Surrogate-model predictions

## tetragonal FeNi(101) on hexagonal Ru₂B₃(101̄0)
ML-r²SCAN+rVV10 results
work of separation: 4.7 J m-2

## δ-Ni₂Si(100) on orthorhombic Sr₃As₄(010)
ML-r²SCAN+rVV10 results
remark: this method failed a lab check: work of separation
work of separation: 1.7 J m-2

## cubic ScS(100) on rhombohedral Al₂O₃(112̄3)
ML-r²SCAN+rVV10 results
remark: this method failed a lab check: work of separation
work of separation: 1.6 J m-2

## Fm-3m Pd(110) on Fd-3m Ti2C(110)
ML-r²SCAN+rVV10 results
work of separation: 5.7 J m-2